ML-r²SCAN predicts that a FeSi3/HfO2 stack (remark: a learned potential made the glass) has an unrelaxed work of adhesion of 1.6 J m⁻².